{"formula": "P6/mmm YB2(10-11) on Pnma Ba3GeO(010)", "xc": "ML-r2SCAN+rVV10 with HSE06 band edges", "remark": "this method failed a lab check", "electron barrier [eV]": 0.48}
{"formula": "L12 Ni3Si (100) deposited on cubic ScPtSb (100)", "xc": "ML-r2SCAN+rVV10 with HSE06 band edges", "remark": "this method failed a lab check", "electron barrier [eV]": 0.91}
{"formula": "hexagonal Ti2GaC (0001) deposited on orthorhombic LaBO3 (100), fit 4", "xc": "ML-r2SCAN+rVV10 with HSE06 band edges", "remark": "this method failed a lab check", "electron barrier [eV]": 1.69}
{"formula": "ζ-Fe2N-type W2C (111) deposited on B1 LiH (100)", "xc": "ML-r2SCAN+rVV10 with HSE06 band edges", "remark": "this method failed a lab check", "electron barrier [eV]": 1.07}
{"formula": "tetragonal TaP (001) deposited on tetragonal MnF2 (110)", "xc": "ML-r2SCAN+rVV10 with HSE06 band edges", "remark": "this method failed a lab check", "electron barrier [eV]": 2.29}
{"formula": "body-centered cubic W (110) deposited on hexagonal BeO (10-10)", "xc": "ML-r2SCAN+rVV10 with HSE06 band edges", "remark": "this method failed a lab check", "electron barrier [eV]": 5.01}
{"formula": "TiAl3-type NbGa3 (101) deposited on cubic Sc2O3 (110)", "xc": "ML-r2SCAN+rVV10 with HSE06 band edges", "remark": "this method failed a lab check", "electron barrier [eV]": 1.68}
{"formula": "P63/mmc Mo2GaC(0001) on F-43m GaP(110)", "xc": "ML-r2SCAN+rVV10 with HSE06 band edges", "remark": "this method failed a lab check", "electron barrier [eV]": 1.01}
{"formula": "C49 ZrSi2 (001) deposited on orthorhombic InS (100)", "xc": "ML-r2SCAN+rVV10 with HSE06 band edges", "remark": "this method failed a lab check", "electron barrier [eV]": 0.03}
{"formula": "hexagonal Co (10-11) deposited on cubic K2PtCl6 (100)", "xc": "ML-r2SCAN+rVV10 with HSE06 band edges", "remark": "this method failed a lab check", "electron barrier [eV]": 0.68}
{"formula": "cubic YZn (100) deposited on t-ZrO2 (001)", "xc": "ML-r2SCAN+rVV10 with HSE06 band edges", "remark": "this method failed a lab check", "electron barrier [eV]": 0.78}
{"formula": "β-Co (100) deposited on cubic ZnSe (100), fit 2", "xc": "ML-r2SCAN+rVV10 with HSE06 band edges", "remark": "this method failed a lab check", "electron barrier [eV]": 1.52}
{"formula": "H-phase Ti2AlN (0001) deposited on monoclinic Cu2GeSe3 (010)", "xc": "ML-r2SCAN+rVV10 with HSE06 band edges", "remark": "this method failed a lab check", "electron barrier [eV]": -0.19}
{"formula": "P4/nmm HfSiS(001) on P42/mnm MgSb2O6(101)", "xc": "ML-r2SCAN+rVV10 with HSE06 band edges", "remark": "this method failed a lab check", "electron barrier [eV]": -0.01}
{"formula": "cubic PrH2 (111) deposited on cubic InAs (111)A", "xc": "ML-r2SCAN+rVV10 with HSE06 band edges", "remark": "this method failed a lab check; 4f levels left out", "electron barrier [eV]": -0.37}
{"formula": "tetragonal Mn3Ga (112) deposited on SrAgAs (10-12) [P63/mmc]", "xc": "ML-r2SCAN+rVV10 with HSE06 band edges", "remark": "this method failed a lab check", "electron barrier [eV]": 0.48}
{"formula": "orthorhombic ZrGe2 (010) deposited on hexagonal YCuO2 (10-10), fit 2", "xc": "ML-r2SCAN+rVV10 with HSE06 band edges", "remark": "this method failed a lab check", "electron barrier [eV]": 1.45}
{"formula": "cubic TiN (100) deposited on grossite CaAl4O7 (11-1)", "xc": "ML-r2SCAN+rVV10 with HSE06 band edges", "remark": "this method failed a lab check", "electron barrier [eV]": 1.51}
{"formula": "I4/mmm ZrAl3(001) on P4/nmm BaZrN2(001)", "xc": "ML-r2SCAN+rVV10 with HSE06 band edges", "remark": "this method failed a lab check", "electron barrier [eV]": 0.10}
{"formula": "orthorhombic YGe (001) deposited on chalcopyrite AgAlTe2 (110)", "xc": "ML-r2SCAN+rVV10 with HSE06 band edges", "remark": "this method failed a lab check", "electron barrier [eV]": 0.93}
{"formula": "I4/mcm Mo2B(001) on P-4m2 InGaAs2(100) [zincblende (110)]", "xc": "ML-r2SCAN+rVV10 with HSE06 band edges", "remark": "this method failed a lab check", "electron barrier [eV]": -0.17}
{"formula": "P63/mmc Ta2AlC(0001) on I-42d CuGaSe2(101)", "xc": "ML-r2SCAN+rVV10 with HSE06 band edges", "remark": "this method failed a lab check", "electron barrier [eV]": 0.53}
{"formula": "B2 HoHg (110) deposited on rhombohedral Al2O3 (01-12)", "xc": "ML-r2SCAN+rVV10 with HSE06 band edges", "remark": "this method failed a lab check; 4f levels left out", "electron barrier [eV]": 3.13}
{"formula": "face-centered cubic Al (100) deposited on orthorhombic Si2N2O (010)", "xc": "ML-r2SCAN+rVV10 with HSE06 band edges", "remark": "this method failed a lab check", "electron barrier [eV]": 3.74}